A machine-learned model estimated all of the following values to approximate the stated functional; they are not calculations or measurements. Some random noise has been added.

Entry for Ag(001) in contact with C40-type TaSi2(11-21) across an interface containing 8.7e14 Al atoms per square centimetre (remark: not checked against measurements): ML-r2SCAN relaxed work of separation (cost per unit area of detaching the film, with the impurity on the more favourable face) = 1.9 J/m2.
If you need the relaxed adhesion energy (work per area to split the interface, minimized over which surface keeps the impurity) for TiN(001) on ThO2(111) (fluorite structure) with 3.2 atoms of C per square nanometre trapped beneath the film (remark: this method failed a lab check: a work of adhesion's change between two substrates), ML-r2SCAN+rVV10 gives 0.9 J/m2.
Q: What is the ML-HSE06 pair stabilization energy (energy saved by combining two neutral defects into a neutral complex) for one Al atom in place of a host Si atom immediately neighbouring Ta occupying one Si site in 4H-SiC? A: about 3.2 eV.
For reference, the ML-r2SCAN+rVV10 relaxed film-substrate work of separation for Ta(110) deposited over 12.1 atoms/nm² of B on Sr-ended orthorhombic perovskite-type SrHfO3(101) (remark: this method failed a lab check: a work of adhesion's change between two substrates) is 1.5 J/m2.
Applied to the nearest-neighbour pair of substitutional Hf on the Ga site and substitutional Nb on the Ga site in GaAs, ML-HSE06 gives the neutral complex binding energy as 0.73 eV.
